Machine-learning estimates for materials that may not exist (not first-principles results).

Task: estimate the ML-r2SCAN+rVV10 with HSE06 band edges result for the TaN(10-11) [P-62m]/Lu2O3(100) interface (remark: this method failed a lab check).
Answer: barrier height ΦBp 3.76 eV

Task: estimate the ML-r2SCAN+U and PBEsol+U result for MgCo3Se4 (P-43m, No. 215).
Answer: optical birefringence 0.012

Q: What does ML-DFT (r2SCAN) give for Ca3Pt4Ge7 (C2/m)?
A: The ε2 at 0.75 eV excluding the intraband (Drude) term is 53.

Task: estimate the ML-DFT (r2SCAN) result for FeVSr4O8 (Cmmm, No. 65).
Answer: hole Fröhlich coupling constant 4.1

Q: What does ML-r2SCAN+rVV10 give for PuLi2Na2Se4 (C2/m, No. 12)?
A: The estimated minimum direct energy gap is 0.69 eV.

Task: estimate the ML-r2SCAN+U result for MnNiAlCl6 (P-31c).
Answer: logarithmic volume derivative of the magnetic moment 0.07

Task: estimate the ML-DFT (r2SCAN) result for MgTiLa6 (P4/mmm, No. 123).
Answer: longitudinal wave velocity 3.04 km/s

Task: estimate the ML-DFT (r2SCAN) result for Ga2PdLa8 (C2/m, No. 12).
Answer: maximum Drude plasma frequency 2.41 eV